ruthenium (Ru) [No. 194], Mn in dilute solid solution
functional: ML-r²SCAN
ΔH_sol (elemental solute reference): 0.14 eV

rhodium (Rh), Ru in dilute solid solution
functional: ML-r²SCAN
ΔH_sol (elemental solute reference): 0.11 eV

iridium (Ir) [No. 229], In in dilute solid solution
functional: ML-r²SCAN
ΔH_sol (elemental solute reference): 0.46 eV

tin (Sn) [No. 194], Au in dilute solid solution
functional: ML-r²SCAN
ΔH_sol (elemental solute reference): 0.43 eV